Machine-learned estimates follow: all values approximate what the named method would give, and none is a calculation or measurement. Some random noise has been added.

We report the ML-r2SCAN+rVV10 relaxed work of adhesion for an interface holding C at 0.64 monolayer coverage between CoAl (110) and TaN (10-10) (tungsten carbide type) (remark: this method has passed no lab check, and failed one on pairs that react) as 1.23 J m⁻².
Note on the Pd interstitial in the interfacial region of NbCo2Ga (relaxed from COD 1524143)/Si (001) (remark: an idealized interface): best-site segregation energy with ML-DFT (r2SCAN) is -0.92 eV.
The impurity-modified work of separation that ML-DFT (r2SCAN) assigns to the Cr (110)-on-Ta-terminated TaN (0001) (tungsten carbide type) interface carrying B impurities at 4.0e14 cm⁻² (remark: not checked against measurements) is 6.6 J m⁻².
For reference, the ML-DFT (r2SCAN) work of separation (relaxed, with the impurity staying on whichever surface gives the lower energy) for the CuPd (110)/SiO2 (111) (α-cristobalite type) interface with Si at a dose of 4.8e14 cm^-2 (remark: not checked against measurements) is 0.16 J m⁻².
ML-hybrid DFT (HSE06) puts the neutral-pair binding energy (positive when the pair is more stable than its separate neutral parts) for the W monovacancy next to Co at a site normally held by W in monolayer WSe2 at 0.8 eV.
When C on the Ge sublattice at the Ge (001) face beneath a layer of ScCu2Ga (remark: an idealized interface) is treated with ML-DFT (r2SCAN), the best-site segregation energy is -1.3 eV.
The predicted sequential binding energy (energy with which the preformed neutral cluster holds one further neutral interstitial) for the complex formed when an extra Zr atom between lattice sites joins the In2V cluster in diamond cubic silicon (No. 227), using ML-hybrid DFT (HSE06), is about 2.31 eV.
Applied to H on As's site next to Sc on Ga's site in zinc-blende GaAs (F-43m), ML-hybrid DFT (HSE06) gives the Eb (isolated defects minus complex) for neutral pair from neutral constituents as 1.42 eV.
Q: What is the ML-hybrid DFT (HSE06) Eb for neutral defects (positive if bound) for the (Cu_Ge + Ga_Ge) complex in zinc-blende Si0.5Ge0.5 (compositionally ordered alloy)? A: 0.39 eV.
